Approximate values from a learned model for materials that may not exist (not simulated directly)

## single-layer α-In2Se3 (tetrahedral In down) contacted by Pd (111)
ML-r2SCAN+rVV10 with HSE06 band edges results
remark: this method failed a lab check
electron injection barrier: 0.61 eV